| crystal | space group | case | method | surface energy [J/m²] |
|---|---|---|---|---|
| tetragonal CaPdGa6 | P4/mmm, No. 123 | (201) surface plane | ML-r2SCAN | 0.91 |
| trigonal Mg2NbO3 | P31m, No. 157 | (11-22) surface plane | ML-r2SCAN | 1.44 |